# ML estimates for materials that may not exist (not first-principles results)

Calculations on the orthorhombic ordered Ca0.5Ba0.5O (102) surface [Pnma] with ML-DFT (r2SCAN) yield an ionization energy of 3.1 eV.

With ML-r²SCAN+rVV10, we obtain for the orthorhombic In2 S3 Se1 Tl2 (100) surface [Fmm2] an ionization energy of 5.4 eV.